Approximate values from a learned model for materials that may not exist:

Calculations on the Pd-Cu-Be compound PdCu2Be6 (space group No. 166) with ML-r²SCAN+rVV10 yield a bulk modulus of 158 GPa.